Estimates for ideal, clean interfaces

- film of Pt (110) [Fm-3m] on In (001) [I4/mmm]: ML-predicted r2SCAN+rVV10 work of separation 3.7 J/m²
- film of Bi₂Ir₂O₇ (100) [Fd-3m] on ZrSi₂ (001) [Cmcm]: ML-predicted r2SCAN+rVV10 work of separation 2.9 J/m²
- film of In (001) [I4/mmm] on MoC (10-10) [P-6m2]: ML-predicted r2SCAN+rVV10 work of separation 1.9 J/m²
- P63/mmc Ti3Al(0001) on P63/mmc Na3As(0001): ML-predicted r2SCAN+rVV10 (remark: this method failed a lab check: work of separation) work of separation 1.2 J/m²
- film of Nb₂GaC (0001) [P6₃/mmc] on LaVO₄ (010) [P2₁/c]: ML-predicted r2SCAN+rVV10 (remark: this method failed a lab check: work of separation) work of separation 2.1 J/m²
- Pm-3n W(100) on Ibam Ti6Ge5(010): ML-predicted r2SCAN+rVV10 work of separation 4.6 J/m²
- film of Bi (0001) [R-3m] on Ru₇B₃ (10-10) [P6₃mc]: ML-predicted r2SCAN+rVV10 work of separation 2.1 J/m²
- film of MoP (0001) [P-6m2] on YB₂ (10-10) [P6/mmm]: ML-predicted r2SCAN+rVV10 work of separation 6.6 J/m²
- film of W (111) [Im-3m] on ErMg (111) [Pm-3m]: ML-predicted r2SCAN+rVV10 work of separation 3.6 J/m²
- film of Os (10-11) [P6₃/mmc] on TiRe (100) [Pm-3m]: ML-predicted r2SCAN+rVV10 work of separation 6.2 J/m²
- film of SiO₂ (101) [I-42d] on FeSe₂ (001) [Pnnm]: ML-predicted r2SCAN+rVV10 work of separation 1.4 J/m²
- film of TaRu (101) [P4/mmm] on PaIr₃ (111) [Pm-3m]: ML-predicted r2SCAN+rVV10 work of separation 4.7 J/m²
- film of KLuS₂ (0001) [R-3m] on SrIn₂P₂ (0001) [P6₃/mmc]: ML-predicted r2SCAN+rVV10 work of separation 0.3 J/m²
- Pnma Nb2C(011) on Pm-3m MgAu(111): ML-predicted r2SCAN+rVV10 work of separation 2.4 J/m²
- film of LaMg (110) [Pm-3m] on Er₂O₂Se (0001) [P-3m1]: ML-predicted r2SCAN+rVV10 (remark: this method failed a lab check: work of separation) work of separation 1.5 J/m²
- film of Ir₃Si (110) [I4/mcm] on Hf₂Ge (101) [I4/mcm]: ML-predicted r2SCAN+rVV10 work of separation 5.5 J/m²
- film of AuSn (0001) [P6₃/mmc] on LiGa (110) [Fd-3m]: ML-predicted r2SCAN+rVV10 work of separation 2 J/m²
- film of LiBr (100) [Fm-3m] on GaN (110) [F-43m]: ML-predicted r2SCAN+rVV10 work of separation 0.5 J/m²
- film of Ni₂Si (100) [Pnma] on GaP (111)B [F-43m]: ML-predicted r2SCAN+rVV10 (remark: this method failed a lab check: work of separation) work of separation 2.9 J/m²
- film of PtSe₂ (0001) [P-3m1] on Cr₃Si (111) [Pm-3n]: ML-predicted r2SCAN+rVV10 work of separation 2.5 J/m²
- Fm-3m Al(100) on R-3m Ba2PCl(10-14): ML-predicted r2SCAN+rVV10 (remark: this method failed a lab check: work of separation) work of separation 0.9 J/m²
- Pt(111) on Ta-ended TaB2(0001) (aluminium diboride structure): ML-predicted r2SCAN+rVV10 (remark: this method has passed no lab check, and failed one on pairs that react) work of separation 6 J/m²
- P63/mmc K3Sb(0001) on R-3c LaAlO3(10-11): ML-predicted r2SCAN+rVV10 work of separation 0.8 J/m²
- film of HoTl (100) [Pm-3m] on TiS₃ (001) [P2₁/m]: ML-predicted r2SCAN+rVV10 (remark: this method failed a lab check: work of separation) work of separation 3.3 J/m²